1. Dy₈AsP₃S₄ (P-6m2): ML-PBEsol incompressibility 96 GPa
2. 1L-ZrS₂ supported on 1T-TaS₂: ML-r2SCAN+rVV10 with HSE06 band edges (remark: this method failed a lab check) Ec − EF at the interface 0.35 eV